| Compound | Space group | System | Method | Remark | Result |
|---|---|---|---|---|---|
| Ti2AsO2N3 | P321 | temperature: 300 | ML-DFT-r2SCAN | - | isotopically pure average lattice thermal conductivity at 300 K (r2SCAN, BTE) 7.9 W/m·K |
| Pd<sub>2</sub>As on top of Ge (001) | - | - | ML-DFT-r2SCAN | - | energy per unit interface area 0.33 J/m2 |
| Na<sub>2</sub>TaNbO<sub>6</sub> | R3, #146 | vacancy-mediated sodium self-diffusion, ion charge: 1, path: the easiest | ML-r²SCAN on a learned potential's paths | - | barrier height for migration 1.04 eV |
| GaAs/Al0.375Ga0.625As on GaSb(001) | - | - | ML-HSE06 + spin-orbit coupling | this method failed a lab check | valence band offset E<sub>v</sub>(GaAs) − E<sub>v</sub>(Al<sub>0.375</sub>Ga<sub>0.625</sub>As) 0.19 eV |
| HfTe<sub>2</sub>/1L-BiOI junction | - | - | ML-r²SCAN+rVV10 | - | work of separation without relaxation 0.21 J/m2 |
| Pnma Sn2S3(101) on P-4m2 AlGaAs2(100) [zincblende (110)] | - | - | ML-r²SCAN+rVV10 | this method failed a lab check | work per unit area to separate the interface into two free surfaces 0.33 J/m2 |
| TaTi<sub>5</sub>C<sub>3</sub> | C2/m, #12 | - | ML-DFT-r2SCAN | - | K<sub>0</sub> 197 GPa |
| K<sub>2</sub>Cd<sub>2</sub>Ge<sub>2</sub>O<sub>7</sub> | P-31m, #162 | (2-1-12) surface | ML-DFT-r2SCAN | - | γ<sub>surf</sub> 0.79 J/m2 |
| Na solute in Ag at 450 K | - | - | ML-DFT-r2SCAN | - | Gibbs energy of GB segregation -0.28 eV |
| Ca<sub>2</sub>NiPt<sub>3</sub>Si<sub>4</sub> | P-4m2, #115 | - | ML-DFT-r2SCAN | - | ΔE<sub>f</sub> -0.93 eV per atom |
| Ti<sub>8</sub>IrGa<sub>2</sub> | C2/m, #12 | - | ML-DFT-r2SCAN | - | intraband plasma frequency 1.55 eV |
| amorphous Ge31Te39In30 | - | - | ML-DFT-r2SCAN | a learned potential made the glass | static relative permittivity 29.2 |